Compound  Space group  Case  Theory  Remark  Result
rhombohedral CsW₆Sb₂O₂₆N  R3, No. 146  -  ML-r²SCAN+U  -  estimated Eg 2.00 eV
tetragonal HgNa₂O₂  I4/mmm, No. 139  (100) surface plane  ML-r²SCAN  -  ionization potential 4.47 eV
junction between MgS₁₋ₓSeₓ (x = 0.8125) and In₀.₇₅Al₀.₂₅As₀.₈₁₂₅P₀.₁₈₇₅, pseudomorphic on AlAs₀.₁₂₅P₀.₈₇₅(001)  -  -  ML-HSE06 + SOC  this method failed a lab check  valence band offset (MgS₀.₁₈₇₅Se₀.₈₁₂₅ relative to In₀.₇₅Al₀.₂₅As₀.₈₁₂₅P₀.₁₈₇₅) -1.87 eV
Mg6Fe5Sn  I4/mmm  -  ML-r²SCAN+rVV10  -  formation energy per atom 0.13 eV/atom
SiO₂(0001) (quartz structure) covered by Re(0001)  -  -  ML-r²SCAN+rVV10 with HSE06 band edges  -  n-type barrier height 2.68 eV
junction between Si₀.₆₈₇₅Ge₀.₁₈₇₅Sn₀.₁₂₅ and Si₁₋ₓGeₓ (x = 0.03125), pseudomorphic on GaAs(110)  -  -  ML-HSE06 + SOC  this method failed a lab check  valence band offset (Si₀.₆₈₇₅Ge₀.₁₈₇₅Sn₀.₁₂₅ relative to Si₀.₉₆₈₇₅Ge₀.₀₃₁₂₅) 0.25 eV
amorphous SiO2/HfO2 with an oxide layer of 50% P and 50% W  -  -  ML-r²SCAN  a learned potential made the glass; this method failed a lab check; the HfO2 is largely crystalline  Vt shift -0.353 V
Pt2NiSi  Fmmm  (010) surface  ML-r²SCAN  -  work function φ 5.15 eV
SnTe(111)/Hf₂N₂S(011̄1) interface  -  -  ML-r²SCAN+rVV10 with HSE06 band edges  -  valence band offset (SnTe relative to Hf₂N₂S) 1.47 eV
monoclinic Pb₁₁NaCsS₄I₁₆  P2/c, No. 13  -  ML-r²SCAN+rVV10  -  hole effective mass mp* 1.31 m0
amorphous Zr–Ta–Si–O (23.1 at.% Zr, 4.9 at.% Ta, 4.6 at.% Si and 67.5 at.% O)  -  -  ML-r²SCAN  a learned potential made the glass  ε(0) 19.4
VMoIr6  P-6m2  -  ML-r²SCAN  -  average linear thermal expansion coefficient at 300 K 6.3 ppm/°C
monoclinic AgLaSe₂  P2₁/c, No. 14  (110) surface plane  ML-r²SCAN  -  surface energy σ 0.53 J/m2
Ba3SbP  P63/mmc  -  ML-r²SCAN+rVV10  without LO-TO splitting  maximum zone-center phonon frequency (no LO-TO splitting) 254 cm-1
tetragonal Mo₄CoCaAs₅  I4/m, No. 87  -  ML-r²SCAN  -  formation energy per atom -0.43 eV/atom
tetragonal AgAl₂B₂  P4/mbm, No. 127  -  ML-PBEsol + SOC  -  bulk resistivity at room temperature 10.2 uOhm cm